Estimated by a model fitted to DFT

## cubic MgAg(110)/cubic sodium selenide (111)
ML-estimated r²SCAN+rVV10 results
remark: this method failed a lab check: work of separation
work of separation: 0.4 J/m²

## R-3m HgIn(11-20) on Fm-3m Pd(111)
ML-estimated r²SCAN+rVV10 results
work of separation: 2.85 J/m²

## cubic SrPd2(111)/trigonal tantalum hemicarbide (01-11)
ML-estimated r²SCAN+rVV10 results
work of separation: 2.3 J/m²

## interface between gallium(010) and niobium carbide (110) (rock salt structure)
ML-estimated r²SCAN+rVV10 results
remark: this method has passed no lab check, and failed one on pairs that react
work of separation: 2.8 J/m²